Surrogate-model predictions

Calculations on Li substituting for Hf and Nb substituting for Hf on neighbouring sites in monoclinic HfO2 (space group P21/c) with surrogate HSE06 (remark: shallow levels aren't counted) yield a ε(-2/-3) referenced to the valence band edge of 4.53 eV. With surrogate HSE06, we obtain for the first-neighbour pair formed by O on the C sublattice and the Sn_Si substitutional defect in 4H-SiC (space group P63mc) (remark: shallow levels aren't counted) a +1/0 charge-state transition energy above the VBM of 1.96 eV. With ML-estimated HSE06, we obtain for Pd migration by the interstitial mechanism in ZrO2 (space group P42/nmc) (tetragonal, charge 0) a migration barrier of 1.49 eV. Calculations on substitutional P on the B sublattice beside Be on the B site in bulk hexagonal BN with estimated HSE06 (remark: shallow levels aren't counted) yield a +1/-1 thermodynamic level (from VBM) of 3.87 eV. With ML-estimated r2SCAN, we obtain for vacancy-mediated Cu_In (V_In partner) [-4] in In2O3 (space group Ia-3) (bixbyite) a migration barrier of 1.86 eV. Calculations on interstitially diffusing Cl in charge state +1 in Y2O3 (bixbyite) with estimated HSE06 yield an activation energy for migration of 1.82 eV. Calculations on As on B's site next to interstitial Ni in zinc-blende BAs with ML-estimated HSE06 (remark: shallow levels aren't counted) yield a CBM-referenced depth of ε(+2/+1) of 1.14 eV. With ML-predicted r2SCAN, we obtain for F substituting Co and migrating via a Co vacancy in fluorite-type CoSi2 an energy barrier for diffusion (excluding formation) of 3.27 eV. With ML-estimated HSE06, we obtain for one Sn atom in place of a host Zn atom adjacent to the Cr_i defect in wurtzite ZnO a binding energy, neutral complex from neutral partners of 0.65 eV. With ML-HSE06, we obtain for a single Nb atom replacing Si next to the H_i defect in beta-Si3N4 a binding energy of the pair in charge state -2 of 0.52 eV. With ML-predicted HSE06, we obtain for chlorine in place of one sulfur atom next to a C_i interstitial in zinc-blende ZnS a complex binding energy, Cl_S(+1) + C_i(-2) → Cl_S–C_i(-1) of 1.59 eV. Calculations on a sulfur atom occupying an oxygen site beside carbon replacing an oxygen atom in α-Al2O3 with estimated HSE06 yield an association energy for C_O(+3) + S_O(+1) → C_O–S_O(+4) of 1.7 eV. With ML-estimated HSE06, we obtain for one Be atom in an interstitial position and the Se_O substitutional defect side by side in cubic Sc2O3 (space group Ia-3) a binding energy of the 0 complex of 0.45 eV. Calculations on the N-on-Se substitution and a single Ag atom replacing Zn side by side in zinc-blende ZnSe (space group F-43m) with ML-HSE06 yield a binding energy (positive if they attract) (Fermi level at the valence band's top) of 0.7 eV. With ML-HSE06, we obtain for a molybdenum atom occupying a gallium site paired with a missing gallium atom in β-Ga2O3 a pair binding energy (Mo_Ga(+2) + v_Ga(-2) → Mo_Ga–v_Ga(0)) of 2.97 eV. Calculations on P on Hf's site next to Ta on Hf's site in Hf0.5Zr0.5O2 in hafnia's polar orthorhombic form, with Hf and Zr in alternate (001) planes with estimated HSE06 (remark: shallow levels aren't counted) yield a ε(-1/-2) above the valence band maximum of 4.84 eV. Calculations on the Al_Si-Be_Si complex in α-quartz SiO2 (space group P3221) with estimated HSE06 yield a pair binding energy at total charge -3 of -2.1 eV. Calculations on the As_In-Cl_i complex in zinc-blende InP with ML-HSE06 yield a complex binding energy, As_In(+2) + Cl_i(+1) → As_In–Cl_i(+3) of -0.29 eV. Calculations on the 1NN complex of the Al-on-Ga substitution with an extra Cl atom between lattice sites in wurtzite GaN (space group P63mc) with ML-predicted HSE06 yield a complex binding energy, Al_Ga(0) + Cl_i(-1) → Al_Ga–Cl_i(-1) of 0.33 eV. With ML-HSE06, we obtain for the first-neighbour pair formed by an interstitial Fe atom and K on the C sublattice in cubic diamond (C) a neutral binding energy of 6.2 eV. With ML-predicted r2SCAN, we obtain for B_int^+3 in quartz-type GeO2 a hopping barrier for long-range diffusion of 0.82 eV. Calculations on a nearest-neighbor pair of interstitial iron and molybdenum in place of one gallium atom in zinc-blende GaAs with surrogate HSE06 (remark: shallow levels aren't counted) yield a position of the +2/+1 level above the VBM of 0.18 eV. With ML-estimated HSE06, we obtain for the first-neighbour pair formed by the Br_O substitutional defect and the S-on-O substitution in rutile TiO2 a charge-conserving binding energy for Br_O(+2) + S_O(+6) → Br_O–S_O(+8) of -0.27 eV. Calculations on Cr_int in the +4 charge state in SnO2 (rutile) with ML-r2SCAN yield a rate-limiting migration barrier of 1.21 eV.